Estimated by a model fitted to DFT

Crystal, Symmetry, Case, Method, "Complex binding energy (neutral defects, positive = bound) [eV]"
wurtzite GaN, P63mc, In on Ga's site next to Zr on Ga's site, ML-predicted HSE, 0.02